Estimates for ideal, clean interfaces

Calculations on a tetragonal ZrAl<sub>3</sub>(101)/rhombohedral CuGaO<sub>2</sub>(01-12) stack with estimated r²SCAN+rVV10 (remark: this method failed a lab check: work of separation) yield a work of separation W<sub>sep</sub> of 1.54 J/m^2. With estimated r²SCAN+rVV10, we obtain for a Fe(110) coating on ruthenium diboride-type OsB<sub>2</sub>(210) (remark: this method has passed no lab check, and failed one on pairs that react) a work of separation W<sub>sep</sub> of 3.76 J/m^2. Calculations on a monoclinic Pt<sub>6</sub>Si<sub>5</sub>(001)/orthorhombic SrV<sub>2</sub>O<sub>6</sub>(100) stack with estimated r²SCAN+rVV10 (remark: this method failed a lab check: work of separation) yield a work of separation W<sub>sep</sub> of 1.04 J/m^2. Calculations on an Y(0001) coating on Ga<sub>2</sub>O<sub>3</sub>(0001) (corundum type) with estimated r²SCAN+rVV10 (remark: this method failed a lab check: a work of adhesion's change between two substrates) yield a work of separation W<sub>sep</sub> of 3.01 J/m^2. With estimated r²SCAN+rVV10, we obtain for a B2 ErMg(111)/hexagonal Sm(0001) stack a work of separation W<sub>sep</sub> of 2.04 J/m^2. With estimated r²SCAN+rVV10, we obtain for P63/mmc NiAs(10-10) on Fm-3m Ni(110) a work of separation W<sub>sep</sub> of 3.58 J/m^2. Calculations on a trigonal Ta<sub>2</sub>C(0001)/hexagonal Pd<sub>2</sub>Si(0001) stack with estimated r²SCAN+rVV10 yield a work of separation W<sub>sep</sub> of 4.62 J/m^2. Calculations on an orthorhombic Ru<sub>5</sub>Si<sub>3</sub>(110)/cubic ScPt(110) stack with estimated r²SCAN+rVV10 yield a work of separation W<sub>sep</sub> of 3.63 J/m^2. Calculations on an orthorhombic CuTe(001)/tetragonal Ta<sub>2</sub>Ni(211) stack with estimated r²SCAN+rVV10 yield a work of separation W<sub>sep</sub> of 2.13 J/m^2. With estimated r²SCAN+rVV10, we obtain for a double perovskite Ca<sub>3</sub>WO<sub>6</sub>(010)/cubic MgAl<sub>2</sub>O<sub>4</sub>(110) stack a work of separation W<sub>sep</sub> of 2.64 J/m^2. Calculations on Pm-3n Mo3Ge(111) on R-3m TlBiS2(0001) with estimated r²SCAN+rVV10 (remark: this method failed a lab check: work of separation) yield a work of separation W<sub>sep</sub> of 1.68 J/m^2. With estimated r²SCAN+rVV10, we obtain for a hexagonal VB<sub>2</sub>(10-12)/tetragonal TaMoN(001) stack a work of separation W<sub>sep</sub> of 3.29 J/m^2. Calculations on Cmc21 Rb2S3(100) on Fd-3m La2Hf2O7(110) with estimated r²SCAN+rVV10 yield a work of separation W<sub>sep</sub> of 0.5 J/m^2. Calculations on a cubic HfO<sub>2</sub>(111)/rhombohedral NaInSe<sub>2</sub>(01-12) stack with estimated r²SCAN+rVV10 yield a work of separation W<sub>sep</sub> of 0.26 J/m^2. With estimated r²SCAN+rVV10, we obtain for a tetragonal W<sub>5</sub>Si<sub>3</sub>(100)/β-TeO<sub>3</sub>(10-11) stack (remark: this method failed a lab check: work of separation) a work of separation W<sub>sep</sub> of 4.85 J/m^2. Calculations on a cubic TiRu(110)/hexagonal TaB<sub>2</sub>(10-11) stack with estimated r²SCAN+rVV10 yield a work of separation W<sub>sep</sub> of 4.48 J/m^2. Calculations on I41/amd Zr9S2(001) on I-42d SiO2(001) with estimated r²SCAN+rVV10 (remark: this method failed a lab check: work of separation) yield a work of separation W<sub>sep</sub> of 3.26 J/m^2. With estimated r²SCAN+rVV10, we obtain for a cubic SrHg(100)/tetragonal Hf<sub>3</sub>Ge<sub>2</sub>(111) stack a work of separation W<sub>sep</sub> of 2.07 J/m^2. Calculations on P63/mmc Mg(0001) on F-43m GaAs(111)B with estimated r²SCAN+rVV10 (remark: this method failed a lab check: work of separation) yield a work of separation W<sub>sep</sub> of 1.28 J/m^2. With estimated r²SCAN+rVV10, we obtain for a monoclinic TaON(100)/cubic NaF(100) stack a work of separation W<sub>sep</sub> of 0.34 J/m^2. With estimated r²SCAN+rVV10, we obtain for a rhombohedral KLaTe<sub>2</sub>(0001)/SnSe(100) (Pnma) stack a work of separation W<sub>sep</sub> of 0.27 J/m^2. With estimated r²SCAN+rVV10, we obtain for an In(101) coating on Si-terminated W5Si3-type W<sub>5</sub>Si<sub>3</sub>(110) (remark: this method has passed no lab check, and failed one on pairs that react) a work of separation W<sub>sep</sub> of 1.46 J/m^2. Calculations on P6/mmm TiB2(0001) on I41/amd Mo2N(001) with estimated r²SCAN+rVV10 yield a work of separation W<sub>sep</sub> of 4.97 J/m^2. Calculations on a hexagonal Mg(10-10)/cubic YSb(100) stack with estimated r²SCAN+rVV10 yield a work of separation W<sub>sep</sub> of 0.99 J/m^2. Calculations on RuAl(110) on B2O3(01−11) (trigonal boria structure) with estimated r²SCAN+rVV10 (remark: this method failed a lab check: a work of adhesion's change between two substrates) yield a work of separation W<sub>sep</sub> of 0.61 J/m^2. With estimated r²SCAN+rVV10, we obtain for R-3 La4Ti3O12(10-14) on Fm-3m RbF(100) a work of separation W<sub>sep</sub> of 0.68 J/m^2. Calculations on P6/mmm ThIr5(10-10) on Cmcm ScSi(010) with estimated r²SCAN+rVV10 yield a work of separation W<sub>sep</sub> of 3.89 J/m^2. Calculations on an orthorhombic TiGe<sub>2</sub>(111)/hexagonal La(0001) stack with estimated r²SCAN+rVV10 yield a work of separation W<sub>sep</sub> of 2.49 J/m^2. Calculations on Cmcm ZrSi(010) on I4/mmm Na2HgO2(001) with estimated r²SCAN+rVV10 (remark: this method failed a lab check: work of separation) yield a work of separation W<sub>sep</sub> of 0.4 J/m^2. With estimated r²SCAN+rVV10, we obtain for a hexagonal WB<sub>2</sub>(10-12)/cubic FeRh(100) stack a work of separation W<sub>sep</sub> of 5.1 J/m^2. With estimated r²SCAN+rVV10, we obtain for a fcc Cu(100)/cubic SnTe(100) stack (remark: this method failed a lab check: work of separation) a work of separation W<sub>sep</sub> of 1.55 J/m^2. With estimated r²SCAN+rVV10, we obtain for Fm-3m Al(111) on Pm-3m LaPd3(111) a work of separation W<sub>sep</sub> of 2.55 J/m^2.